The numbers that follow are not calculations or measurements: all are machine-learned estimates of what the specified method would give. Some random noise has been added.

The table lists the ML-predicted HSE06 complex binding energy (sum of the two neutral formation energies minus that of the neutral pair) for a defect pair in MoSe$_{2}$ monolayer with carbon substituting for Se next to an added tungsten atom on top of the layer as about 1.2 eV.
Our ML-predicted HSE06 estimate of the binding energy (positive if they attract) (between neutral defects) for the Sc_{Ge}–Si_{O} complex in tetragonal GeO₂ is 1.2 eV.
The relaxed work of separation (cost per unit area of detaching the film, with the impurity on the more favourable face) for the TiN(001)/B-terminated Ta$_{2}$B(001) interface with a sheet density of 3.0e14 carbon atoms per cm² (remark: this method has passed no lab check, and failed one on pairs that react), according to ML-predicted r²SCAN+rVV10, is 2.3 J/m².
For an interstitial palladium atom paired with an interstitial vanadium atom in silicon, the ML-predicted HSE06 pairing energy (positive means attraction) for neutral pair from neutral constituents is 0.86 eV.
For the relaxed separation energy per unit area of Cu(111)/LiF(110) with 4.5 atoms/nm² of oxygen between film and substrate (remark: not checked against measurements), ML-predicted r²SCAN yields about 0.4 J/m².
We report the ML-predicted HSE06 binding energy (positive if they attract) (between neutral defects) for a complex of boron substituting for titanium and indium substituting for strontium in tetragonal STO (I4/mcm) as 3.4 eV.
The ML-predicted r²SCAN+rVV10 number for the relaxed film-substrate work of separation of Sn(100) on Hf-terminated HfB$_{2}$(0001) with 8.8 sulfur atoms per square nanometre between them (remark: this method has passed no lab check, and failed one on pairs that react) is about 0.5 J/m².
ML-predicted HSE06 | the complex formed by a W interstitial defect and a Pd interstitial defect in AlAs | association energy (positive means attraction) for neutral pair from neutral constituents | about 1.1 eV
For reference, the ML-predicted r²SCAN segregation energy (dopant energy at the best interface site minus that inside the semiconductor) for the Y$_{3}$Ge$_{5}$/Si(111) heterointerface hosting the C_Si substitutional defect (remark: an idealized interface) is 0.1 eV.
The binding energy E$_b$ (energy cost of separating the pair) for neutral pair from neutral constituents for Cl on O's site next to interstitial Ni in rutile TiO2 (P42/mnm), according to ML-predicted HSE06, is -0.4 eV.
